# Output of a DFT surrogate for known or invented materials (not calculations)

ML-r2SCAN run on BaMgO2 in P4/mmm finished: F_vib including zero-point energy at 298 K = 15 meV atom⁻¹
ML-r2SCAN run on AcBiO3 in R3c finished: F_vib including zero-point energy at 298 K = -4 meV atom⁻¹
ML-r2SCAN run on Au2CrS6Sc in P2_1/c finished: F_vib including zero-point energy at 298 K = -8 meV atom⁻¹
ML-r2SCAN+U run on Al2CeNb3O16Sr4 in P-31m finished: F_vib including zero-point energy at 298 K = 35 meV atom⁻¹
ML-r2SCAN run on SeSnY2 in R-3m finished: F_vib including zero-point energy at 298 K = -40 meV atom⁻¹
ML-r2SCAN run on PbS2Zn in I-42d finished: F_vib including zero-point energy at 298 K = -36 meV atom⁻¹
ML-r2SCAN run on Cl7Nb3O5Rb2 in C2/c finished: F_vib including zero-point energy at 298 K = -9 meV atom⁻¹
ML-r2SCAN+U run on Fe3O32Ti6V5W3 in P1 finished: F_vib including zero-point energy at 298 K = 49 meV atom⁻¹
ML-r2SCAN run on As2InLaO8 in I-4m2 finished: F_vib including zero-point energy at 298 K = 39 meV atom⁻¹
ML-r2SCAN+U run on V2Ni3O8 in Pmmn finished: F_vib including zero-point energy at 298 K = 52 meV atom⁻¹
ML-r2SCAN+rVV10 run on Rb3Y20AgTe24Se8 in F-43m finished: F_vib including zero-point energy at 298 K = -56 meV atom⁻¹
ML-r2SCAN+rVV10 run on Tl2BrCl in P4/mmm finished: F_vib including zero-point energy at 298 K = -97 meV atom⁻¹
ML-r2SCAN run on Ag2BaS2Se2Sn in C2 finished: F_vib including zero-point energy at 298 K = -52 meV atom⁻¹
ML-r2SCAN+U run on CoF4Fr in Pm finished: F_vib including zero-point energy at 298 K = -9 meV atom⁻¹
ML-r2SCAN run on CsIn3OTh in P-1 finished: F_vib including zero-point energy at 298 K = -58 meV atom⁻¹
ML-r2SCAN run on Ba7CdGa32O56 in C2 finished: F_vib including zero-point energy at 298 K = 36 meV atom⁻¹